Rough figures, taken from calculations and perturbed at random.

[approximate r2SCAN+rVV10] The work of separation for the silicon carbide (110) (F-43m)/half-Heusler LiAlGe(110) interface is about 2.67 J/m2.
Going by approximate DFT-HSE06, the E_b for neutral defects (> 0 is attractive) for a B–S defect pair (B(Si)–S(C)) in 4H-carborundum should be 4.30 eV.
Here the ε(0/3−) − E_v for Ga vacancy in InGaZnO4 (P2/m, an ordered alloy) (remark: the host may rearrange around v_Ga(0); v_Ga can rearrange into a lower defect) is given by approximate PBE0 as about 2.15 eV.
The approximate DFT-r2SCAN data give the ΔE relative to the closest pair (lowest found, q = +2, d = 4.5 Å) for a S–S defect pair (S(N)–S(N)) in wurtzite gallium(III) nitride as -0.1 eV.
